Estimated by a model fitted to DFT

Compound & Theory & Remark & Result \\
\hline
orthorhombic PtGe (001)/defect chalcopyrite ZnIn$_{2}$Se$_{4}$ (100) stack & ML-estimated r²SCAN+rVV10 & this method failed a lab check: work of separation & work of separation per unit area 0.82 J/m^2 \\
VN (110) covered by Hf (0001) & ML-estimated r²SCAN+rVV10 & this method has passed no lab check, and failed one on pairs that react & interface separation energy 4.9 J/m^2 \\
P63/mmc Zn(0001) on Pbcn W2C(101) & ML-estimated r²SCAN+rVV10 & - & work of separation per unit area 3.03 J/m^2 \\
Pm-3m TbMg(100) on F-43m GaP(110) & ML-estimated r²SCAN+rVV10 & this method failed a lab check: work of separation & work of separation per unit area 2.48 J/m^2 \\
Cmcm ScSi(111) on P4/nmm TaMoN(001) & ML-estimated r²SCAN+rVV10 & - & work of separation per unit area 1.51 J/m^2 \\
rock-salt TbTe (100)/orthorhombic RuAs$_{2}$ (101) stack & ML-estimated r²SCAN+rVV10 & this method failed a lab check: work of separation & work of separation per unit area 1.78 J/m^2 \\
cubic Ag$_{2}$O (100)/orthorhombic Si$_{2}$CN$_{4}$ (100) stack & ML-estimated r²SCAN+rVV10 & - & work of separation per unit area 1.66 J/m^2 \\
BaO (110) covered by La (111) & ML-estimated r²SCAN+rVV10 & this method failed a lab check: a work of adhesion's change between two substrates & interface separation energy 1.51 J/m^2 \\
WC-type ZrTe (11-20)/cubic Ba$_{3}$SnO (111) stack & ML-estimated r²SCAN+rVV10 & - & work of separation per unit area 1.74 J/m^2 \\
hexagonal Ru (0001)/cubic ScB$_{12}$ (111) stack & ML-estimated r²SCAN+rVV10 & - & work of separation per unit area 5.82 J/m^2 \\
P4/mmm MnPd(001) on P4/mmm Ba2Nb5O9(001) & ML-estimated r²SCAN+rVV10 & - & work of separation per unit area 2.47 J/m^2 \\
trigonal Sb$_{2}$Te (0001)/L12 NbIr$_{3}$ (110) stack & ML-estimated r²SCAN+rVV10 & - & work of separation per unit area 3.22 J/m^2 \\
L21 Co$_{2}$FeAl (111)/cubic HfW$_{2}$ (111) stack & ML-estimated r²SCAN+rVV10 & - & work of separation per unit area 4.79 J/m^2 \\
orthorhombic Pd$_{3}$S (110)/hexagonal MgB$_{2}$ (10-11) stack & ML-estimated r²SCAN+rVV10 & - & work of separation per unit area 2.68 J/m^2 \\
monoclinic HfTe$_{3}$ (001)/orthorhombic YCuS$_{2}$ (100) stack & ML-estimated r²SCAN+rVV10 & this method failed a lab check: work of separation & work of separation per unit area 0.28 J/m^2 \\
orthorhombic PbCl$_{2}$ (100)/tetragonal FeF$_{2}$ (001) stack & ML-estimated r²SCAN+rVV10 & - & work of separation per unit area 0.66 J/m^2 \\
hexagonal Ni$_{3}$N (0001)/cubic BaF$_{2}$ (111) stack & ML-estimated r²SCAN+rVV10 & this method failed a lab check: work of separation & work of separation per unit area 0.75 J/m^2 \\
AuCu3-type TmIn$_{3}$ (100)/C15 NdPt$_{2}$ (110) stack & ML-estimated r²SCAN+rVV10 & - & work of separation per unit area 2.91 J/m^2 \\
orthorhombic TiGe$_{2}$ (111)/cubic RbBr (100) stack & ML-estimated r²SCAN+rVV10 & this method failed a lab check: work of separation & work of separation per unit area 0.26 J/m^2 \\
D03 Fe$_{3}$Si (111)/tetragonal KN$_{3}$ (100) stack & ML-estimated r²SCAN+rVV10 & this method failed a lab check: work of separation & work of separation per unit area 0.92 J/m^2 \\
tetragonal CuAl$_{2}$ (211)/tetragonal HfSiS (001) stack & ML-estimated r²SCAN+rVV10 & - & work of separation per unit area 0.73 J/m^2 \\
rhombohedral NaHoS$_{2}$ (10-11)/rhombohedral Tl$_{2}$O (0001) stack & ML-estimated r²SCAN+rVV10 & - & work of separation per unit area 0.37 J/m^2 \\
cubic ScPt$_{3}$ (110)/cubic CaO (100) stack & ML-estimated r²SCAN+rVV10 & this method failed a lab check: work of separation & work of separation per unit area 1.2 J/m^2 \\
tetragonal TiAl (001)/bcc Na (110) stack & ML-estimated r²SCAN+rVV10 & - & work of separation per unit area 1.19 J/m^2 \\
hcp Os (10-11)/hexagonal MgB$_{2}$ (10-11) stack & ML-estimated r²SCAN+rVV10 & - & work of separation per unit area 4.5 J/m^2 \\
orthorhombic CoB (001)/monoclinic InGa$_{3}$N$_{4}$ (010) [wurtzite (11-20)] stack & ML-estimated r²SCAN+rVV10 & this method failed a lab check: work of separation & work of separation per unit area 2.98 J/m^2 \\
hexagonal Co (10-11)/trigonal BaMg$_{2}$Bi$_{2}$ (10-11) stack & ML-estimated r²SCAN+rVV10 & this method failed a lab check: work of separation & work of separation per unit area 1.5 J/m^2 \\
cubic HfRu (110)/rhombohedral NiS (02-21) stack & ML-estimated r²SCAN+rVV10 & - & work of separation per unit area 3.25 J/m^2 \\
tetragonal InBi (102)/MAX-phase Ti$_{2}$AlN (10-10) stack & ML-estimated r²SCAN+rVV10 & - & work of separation per unit area 1.37 J/m^2 \\
P63/mmc Ti3Al(20-21) on P63/mmc V2AlC(0001) & ML-estimated r²SCAN+rVV10 & - & work of separation per unit area 4.99 J/m^2 \\
cubic YZn (100)/orthorhombic BaI$_{2}$ (100) stack & ML-estimated r²SCAN+rVV10 & this method failed a lab check: work of separation & work of separation per unit area 0.66 J/m^2 \\
orthorhombic Ag$_{3}$Sn (001)/β-BeO$_{2}$H$_{2}$ (001) stack & ML-estimated r²SCAN+rVV10 & this method failed a lab check: work of separation & work of separation per unit area 0.34 J/m^2 \\